Surrogate-model predictions (not first-principles results).

compound; symmetry; method; result
Ca3ThBe4AlN7; P21/c; ML-r2SCAN; r2SCAN-calculated ε_inf 5.48
CuNi2Pt3F18; I4/mmm; ML-r2SCAN and HSE06; ion-clamped dielectric constant 2.76
Cs4Co2VReN7; P-1; ML-r2SCAN; ion-clamped dielectric constant 6.63
Hf2O(AsO4)2; Cmce; ML-r2SCAN; ion-clamped dielectric constant 3.38